Neural-network predictions

When tetragonal BaIrZn2Sr (P4/mmm, no. 123) is calculated with ML-r2SCAN, the interband ε2 (0.5 eV) is 12.3.

We ran ML-r2SCAN on monoclinic Li2AuP (Cm, no. 8) and found that its interband ε2 (0.5 eV) is 2.90.

When orthorhombic Ca2PtCu2 (Immm, no. 71) is calculated with ML-r2SCAN, the interband ε2 (0.5 eV) is 40.1.

When orthorhombic SrNb3N (Cmcm, no. 63) is calculated with ML-r2SCAN, the interband ε2 (0.5 eV) is 52.